Machine-learning estimates, not calculations

m-HfO2, complex formed by an indium substitutional on hafnium and a tellurium substitutional on oxygen (InHf–TeO) by surrogate HSE06 hybrid DFT => binding energy (positive if they attract) (In_Hf(-1) + Te_O(+4) → In_Hf–Te_O(+3)) 1.79 eV
4H-SiC [P63mc], complex formed by a boron substitutional on silicon and nitrogen in an interstitial position (B_Si–N_i) by surrogate HSE06 hybrid DFT (remark: shallow levels aren't counted) => transition level above valence band (+1/0) 0.85 eV
alpha-Al2O3 [R-3c], C on Al's site next to Sr on Al's site by ML-predicted HSE06 hybrid DFT (remark: shallow levels aren't counted) => transition level below conduction band (-2/-3) 1.79 eV
α-quartz SiO2 [P3221], complex formed by a hafnium substitutional on silicon and a rhenium substitutional on silicon (HfSi–ReSi) by ML-HSE06 hybrid DFT (remark: shallow levels aren't counted) => transition level above valence band (+2/+1) 1.74 eV